Sr(0001) on InGa3N4(010) [wurtzite (11-20)]; ML-r²SCAN+rVV10 with HSE06 band edges (remark: this method failed a lab check); electron Schottky barrier: 0.4 eV
SrMg(100) on SiO2(101) (P41212), fit 2; ML-r²SCAN+rVV10 with HSE06 band edges (remark: this method failed a lab check); electron Schottky barrier: 1.7 eV
Al(110) on SiB3(010); ML-r²SCAN+rVV10 with HSE06 band edges (remark: this method failed a lab check); electron Schottky barrier: 0.7 eV
Mo5Si3(101) on BaPbO3(001); ML-r²SCAN+rVV10 with HSE06 band edges (remark: this method failed a lab check); electron Schottky barrier: -1.0 eV
Pt2Ge3(100) on YSF(0001); ML-r²SCAN+rVV10 with HSE06 band edges (remark: this method failed a lab check); electron Schottky barrier: 1.3 eV
ScAl3(100) on BaS(100); ML-r²SCAN+rVV10 with HSE06 band edges (remark: this method failed a lab check); electron Schottky barrier: 0.3 eV
tetragonal MoO2(100) on CaBr2(010), fit 2; ML-r²SCAN+rVV10 with HSE06 band edges (remark: this method failed a lab check); electron Schottky barrier: 4.0 eV
AlB2-type YSi2(10-11) on CsCl(110); ML-r²SCAN+rVV10 with HSE06 band edges (remark: this method failed a lab check); electron Schottky barrier: 2.6 eV
Y2BiO2(103) on Zn2SnO4(001) [spinel (100)]; ML-r²SCAN+rVV10 with HSE06 band edges (remark: this method failed a lab check); electron Schottky barrier: -0.1 eV
W2C(010) on CaHI(001); ML-r²SCAN+rVV10 with HSE06 band edges (remark: this method failed a lab check); electron Schottky barrier: 0.9 eV
ThP(100) on InN(10-10); ML-r²SCAN+rVV10 with HSE06 band edges (remark: this method failed a lab check); electron Schottky barrier: -0.8 eV
MoP(0001) on BaZnOS(010); ML-r²SCAN+rVV10 with HSE06 band edges (remark: this method failed a lab check); electron Schottky barrier: 0.7 eV
SrSn2As2(0001) on SnO2(110); ML-r²SCAN+rVV10 with HSE06 band edges (remark: this method failed a lab check); electron Schottky barrier: -0.4 eV
SrTl(110) on Bi2TeO6(010); ML-r²SCAN+rVV10 with HSE06 band edges (remark: this method failed a lab check); electron Schottky barrier: 0.3 eV
TaN(11-20) (P-62m) on CsCl(110); ML-r²SCAN+rVV10 with HSE06 band edges (remark: this method failed a lab check); electron Schottky barrier: 4.6 eV
P-6m2 WN(10-10) on Pnma InAlO3(100); ML-r²SCAN+rVV10 with HSE06 band edges (remark: this method failed a lab check); electron Schottky barrier: 0.7 eV
Ti2AlC(0001) on PbSe(100); ML-r²SCAN+rVV10 with HSE06 band edges (remark: this method failed a lab check); electron Schottky barrier: 0.0 eV
Pm-3m Ti3InN(100) on I-4 ZnGa2Se4(100); ML-r²SCAN+rVV10 with HSE06 band edges (remark: this method failed a lab check); electron Schottky barrier: 1.1 eV
Ti4O5(100) on Sr3P4(010); ML-r²SCAN+rVV10 with HSE06 band edges (remark: this method failed a lab check); electron Schottky barrier: 0.4 eV
Cmcm ZrSi(010) on Pmn21 Ag3PS4(100), fit 2; ML-r²SCAN+rVV10 with HSE06 band edges (remark: this method failed a lab check); electron Schottky barrier: 1.1 eV
PtSi(100) on hexagonal MoTe2(0001), fit 2; ML-r²SCAN+rVV10 with HSE06 band edges (remark: this method failed a lab check); electron Schottky barrier: 0.4 eV
ScGe(010) on hexagonal BN(0001); ML-r²SCAN+rVV10 with HSE06 band edges (remark: this method failed a lab check); electron Schottky barrier: 1.0 eV
Fm-3m TaN(100) on Cmcm Ca3VN3(010); ML-r²SCAN+rVV10 with HSE06 band edges (remark: this method failed a lab check); electron Schottky barrier: 0.7 eV
Sr2Ru3O10(100) on HfSe3(001); ML-r²SCAN+rVV10 with HSE06 band edges (remark: this method failed a lab check); electron Schottky barrier: 0.2 eV
NdZn(100) on hexagonal MoTe2(0001); ML-r²SCAN+rVV10 with HSE06 band edges (remark: this method failed a lab check; 4f levels left out); electron Schottky barrier: 0.3 eV
NbGa3(101) on YTaO4(001); ML-r²SCAN+rVV10 with HSE06 band edges (remark: this method failed a lab check); electron Schottky barrier: 1.2 eV
Co2MnSi(110) on SrZnF4(001); ML-r²SCAN+rVV10 with HSE06 band edges (remark: this method failed a lab check); electron Schottky barrier: 2.2 eV
LaSn3(100) on RbDyS2(0001); ML-r²SCAN+rVV10 with HSE06 band edges (remark: this method failed a lab check; 4f levels left out); electron Schottky barrier: 2.9 eV
ScNi2(111) on SrMg2N2(10-11); ML-r²SCAN+rVV10 with HSE06 band edges (remark: this method failed a lab check); electron Schottky barrier: 0.9 eV
P63/mmc Ti2AlN(0001) on Pnna BiTaO4(010); ML-r²SCAN+rVV10 with HSE06 band edges (remark: this method failed a lab check); electron Schottky barrier: 1.1 eV
P4/nmm Ta2Se(001) on F-43m ScPdSb(110); ML-r²SCAN+rVV10 with HSE06 band edges (remark: this method failed a lab check); electron Schottky barrier: 0.4 eV
Im-3m Ta(110) on I4/mmm Ba2HfS4(001); ML-r²SCAN+rVV10 with HSE06 band edges (remark: this method failed a lab check); electron Schottky barrier: -1.0 eV